Surrogate-model predictions

Crystal & Theory & Remark & Separation work [J/m2] \\
\hline
P-3m1 CaCd2P2(10-11) on Pnnm InS(010) & estimated r2SCAN+rVV10 & - & 0.7 \\
tetragonal AlInAs$_{2}$ (100) [zincblende (110)] covered by orthorhombic As$_{2}$O$_{5}$ (100) & estimated r2SCAN+rVV10 & - & 1.5 \\
hexagonal Hf (0001) covered by tetragonal CrO$_{2}$ (110) & estimated r2SCAN+rVV10 & - & 4.8 \\
tetragonal Sr$_{2}$ZnN$_{2}$ (001) covered by rock-salt NbN (100) & estimated r2SCAN+rVV10 & this method failed a lab check: work of separation & 1 \\
trigonal Er$_{2}$O$_{2}$Se (01-11) covered by cubic ScS (100) & estimated r2SCAN+rVV10 & this method failed a lab check: work of separation & 1.3 \\
tetragonal SrGa$_{4}$ (103) covered by orthorhombic IrSi (011) & estimated r2SCAN+rVV10 & - & 2.2 \\
face-centered cubic Pd (110) covered by hexagonal Ta$_{2}$AlC (0001) & estimated r2SCAN+rVV10 & - & 5.5 \\
zinc-blende BN (110) covered by monoclinic PbTi$_{3}$O$_{7}$ (101) & estimated r2SCAN+rVV10 & - & 0.9 \\
P-4m2 InGaSb2(100) [zincblende (110)] on P-3m1 HfSe2(0001) & estimated r2SCAN+rVV10 & - & 0.2 \\
B2 NdZn (100) covered by orthorhombic HfSi$_{2}$ (010) & estimated r2SCAN+rVV10 & - & 3.6 \\
Fm-3m Co(100) on Fm-3m TbAs(100) & estimated r2SCAN+rVV10 & - & 2.5 \\
InSe (0001) (P-6m2) covered by α-Ti$_{3}$SiC$_{2}$ (0001) & estimated r2SCAN+rVV10 & this method failed a lab check: work of separation & 2.4 \\